Surrogate-model predictions (not calculations).

1. Zn(0001) on ScPO4(100) (zircon structure): ML-r²SCAN+rVV10 with HSE06 band edges electron barrier 1.70 eV